At the ML-DFT (r2SCAN) level, a (130) slab of bismuth molybdenum oxide Bi2MoO6 [No. 64] shows a VBM depth below vacuum of 6.49 eV.
According to ML-DFT (r2SCAN), a (100) slab of iridium antimonide IrSb2 [No. 56] has a VBM depth below vacuum of 4.91 eV.
At the ML-r²SCAN+rVV10 level, a (010) slab of cesium technetium oxide CsTcO4 [No. 60] shows a VBM depth below vacuum of 7.64 eV.
At the ML-DFT (r2SCAN) level, the (010) surface of Li2Si2O5 [Ccc2] shows a VBM depth below vacuum of 6.60 eV.
According to ML-DFT (r2SCAN), a (110) slab of lithium tungsten nitride Li6WN4 [No. 82] has a VBM depth below vacuum of 3.81 eV.
At the ML-r²SCAN+U+rVV10 level, a (321) slab of gallium niobium oxide GaNbO4 [No. 109] shows a VBM depth below vacuum of 7.85 eV.
At the ML-DFT (r2SCAN) level, the (10-10) surface of SrGaSbO [P63mc] shows a VBM depth below vacuum of 4.13 eV.
According to ML-DFT (r2SCAN), a (01-12) slab of nickel zinc oxide NiZnO2 [No. 166] has a VBM depth below vacuum of 5.14 eV.
At the ML-DFT (r2SCAN) level, the (011) surface of BaHgPdF8 [P21] shows a VBM depth below vacuum of 8.33 eV.
According to ML-r²SCAN+rVV10, a (001) slab of C11H11NO5Zn [No. 4] has a VBM depth below vacuum of 6.13 eV.
According to ML-r²SCAN+rVV10, the (010) surface of CaLa2Se2S2 [P21] has a VBM depth below vacuum of 5.61 eV.
At the ML-DFT (r2SCAN) level, a (102) slab of sodium indium phosphide Na3InP2 [No. 137] shows a VBM depth below vacuum of 3.17 eV.
At the ML-r²SCAN+rVV10 level, a (112) slab of LiVO3·H2O [No. 1] shows a VBM depth below vacuum of 7.42 eV.
At the ML-DFT (r2SCAN) level, a (11-20) slab of AlCdAsSe [No. 156] shows a VBM depth below vacuum of 5.77 eV.
At the ML-r²SCAN+rVV10 level, a (170) slab of potassium lutetium beryllium sulfide KLuBeS3 [No. 63] shows a VBM depth below vacuum of 5.32 eV.
According to ML-DFT (r2SCAN), the (010) surface of LiTaN2 [Pnma] has a VBM depth below vacuum of 5.17 eV.
According to ML-DFT (r2SCAN), the (101) surface of Rb2TiP2 [Ibam] has a VBM depth below vacuum of 2.87 eV.
At the ML-r²SCAN+rVV10 level, a (010) slab of In2GeTe [No. 26] shows a VBM depth below vacuum of 4.70 eV.
According to ML-DFT (r2SCAN), a (010) slab of V2ScMgKTe2O14 [No. 2] has a VBM depth below vacuum of 6.95 eV.
At the ML-r²SCAN+rVV10 level, a (001) slab of yttrium lithium telluride YLiTe2 [No. 113] shows a VBM depth below vacuum of 4.95 eV.
According to ML-r²SCAN+rVV10, a (01-15) slab of Cs4RbTl3H3Au4Br [No. 146] has a VBM depth below vacuum of 3.27 eV.
At the ML-DFT-PBEsol level, a (010) slab of AlFe2InCa4O10 [No. 14] shows a VBM depth below vacuum of 5.28 eV.
According to ML-r²SCAN+rVV10, the (010) surface of GaSeBr [Pnnm] has a VBM depth below vacuum of 7.09 eV.
According to ML-DFT (r2SCAN), a (10-1) slab of LuGeO2N [No. 15] has a VBM depth below vacuum of 6.29 eV.